Within ML-r²SCAN with HSE06 band edges, interstitial O in CaPdPt2O6 in Cmmm (remark: further charges may be stable) is found to have a transition level above valence band (+1/0) of 0.36 eV.
Within ML-DD-RSH-CAM, the H_i defect in ScBiO4 in Cmmm (remark: further charges may be stable) is found to have a transition level above valence band (+1/0) of 2.61 eV.
The Al_Ho defect in Nb3HoO6 in P6322 was studied in ML-r²SCAN with HSE06 band edges (remark: further charges may be stable; 4f levels left out), where its transition level above valence band (+1/0) equals 0.01 eV.
F vacancy in Np(PO4)F in P21/c was studied in ML-r²SCAN with HSE06 band edges (remark: further charges may be stable), where its transition level above valence band (+1/0) equals 2.91 eV.